Task: estimate the ML-HSE06 result for a (010)-oriented surface of InScLa<sub>2</sub>S<sub>6</sub> [P2<sub>1</sub>/c, no. 14] (from the bulk band edges).
Answer: ionization potential (IP) 6.60 eV

Task: estimate the ML-r2SCAN result for glassy Co<sub>71</sub>B<sub>19</sub>Si<sub>10</sub> (remark: a learned potential made the glass; the modulus is about 15% above a fully relaxed glass's).
Answer: E-modulus 185 GPa

Task: estimate the ML-r2SCAN+rVV10 with HSE06 band edges result for the Fm-3m LiCl(100)/Fm-3m BaO(100) interface.
Answer: valence band lineup (LiCl measured from BaO) -2.11 eV

Q: What does ML-r2SCAN with hybrid band edges give for amorphous Hf0.8Al0.2O1.9 on InGaAs2 (remark: a learned potential made the glass; this method failed a lab check)?
A: The conduction band offset (barrier for electrons) is 2.98 eV.

Q: What does ML-r2SCAN+rVV10, averaged at 300 K give for Rb21V3S14F21 [I4mm]?
A: The average hole effective mass is 17.3 m_0.

Q: What does ML-r2SCAN give for Sr<sub>2</sub>Se<sub>2</sub>O<sub>7</sub> [Cm, no. 8] (at 300 K)?
A: The isotopically pure lattice thermal conductivity is 1.27 W m-1 K-1.

Task: estimate the ML-r2SCAN+U result for MnZnRbF<sub>6</sub> [P-1, no. 2].
Answer: effective mass of a hole (m*<sub>h</sub>) 7.5 m_0

Task: estimate the ML-r2SCAN+rVV10 with HSE06 band edges result for the Fm-3m BaF<sub>2</sub>(111)/Fd-3m Si(100) interface, lattice match 2.
Answer: valence band lineup (BaF<sub>2</sub> measured from Si) -5.63 eV

Task: estimate the ML-r2SCAN result for BiBr [Pa-3] (remark: without LO-TO splitting).
Answer: highest-frequency Γ mode without LO–TO splitting 139 cm-1

Q: What does ML-RPBE give for a (011)-oriented surface of Co<sub>6</sub>Mn<sub>5</sub>Sb [Immm, no. 71]?
A: The RPBE ΔE<sub>ads</sub>(*O) is -0.82 eV.

Task: estimate the ML-r2SCAN result for Ge<sub>2</sub>Ir<sub>20</sub>Os<sub>3</sub> [P4<sub>2</sub>, no. 77].
Answer: intraband plasma frequency 4.38 eV

Q: What does ML-r2SCAN with HSE06 band edges give for the ErZn<sub>12</sub>/c-BN(110) contact (remark: this method failed a lab check; 4f levels left out)?
A: The electron injection barrier is 2.40 eV.